Properties predicted by machine learning for known or invented materials.

an ML model of a dielectric-dependent hybrid+SOC run on interface of SrTiO3 with Ba0.5Sr0.5HfO3 (substrate: LSAT(001)) (remark: this method failed a lab check) finished: valence band offset Ev(first layer) − Ev(second layer) = 0.6 eV
an ML model of a dielectric-dependent hybrid+SOC run on interface of β-Al0.75Ga1.25O3 with β-Al0.25In0.5Ga1.25O3 (substrate: β-Al1.25In0.25Ga0.5O3(−201)) (remark: this method failed a lab check) finished: valence band offset Ev(first layer) − Ev(second layer) = -0.5 eV